Estimates, from a fitted model

For each compound: ML-estimated maximum zone-centre phonon frequency [cm⁻¹]; ML-estimated bulk modulus [gigapascals]; ML-estimated Young modulus [GPa]
SrH2CClO3 = 3212 39 47.4
Mg₀.₆Ca₀.₄S = 337 67 110
LiNdO3 = 723 100 142
Mn₄Sb₂O₉ = 713 150 149
TlIF₆ = 587 14 18.2
ErSI = 297 25 37.1
Eu₀.₀₅Gd₀.₉₅H₃O₃ = 3440 71 81
TaMgP (Pnma, No. 62) = 411 130 187
Zn₀.₉Cd₀.₁S = 338 75 82
FeEuSr₂B₂O₈ = 1242 120 137
Ni₃Ti₃Zr₃Sr₆O₁₉ = 756 150 206
NdLu4BO9 = 1065 160 177
GaFe4O8 = 721 200 203
K₂LiSc₀.₉₉Al₀.₀₁F₆ = 521 46 69
Re₆CsSe₈Br₃ = 325 19 27.9
CdLi₆I₈ = 215 17 22.8